Estimates, from a fitted model

# ML-estimated total thermal conductivity [W/m·K]; ML-estimated formation energy [eV/atom]; ML-estimated atomic volume Ω [Å³]
Ba₂Mo₃O₁₁: 2.6 -2.5 16.0
AgPbF₅: 0.9 -1.8 15.3
Sc₀.₉₈Bi₀.₀₂FeO₃: 7.8 -2.8 10.8
Tl₃NbSe₄: 0.35 -0.58 30
Er₂B₂Lu₂Ge₆O₂₁: 3.1 -2.7 12.0
Li₂YScF₈: 4.3 -4.0 11.6
SrSe₂: 1.7 -1.5 28
BeAl₁.₉₄Cr₀.₀₆O₄: 22 -3.4 8.3
SrNb₂P₆O₂₁ [C2/m, No. 12]: 2.8 -2.6 14.4
ScCoAs: 3.9 -1.0 15.2
TbLaO₃: 2.2 -3.8 15.4
K5SiBi3: 0.8 -0.45 38
Pt₅F₁₄: 3.1 -1.2 13.2
Cs₃AgTe₂: 0.60 -1.0 48
Rb₂BaSnS₃: 0.66 -1.5 33
Cs₆SeS₂: 0.63 -1.3 42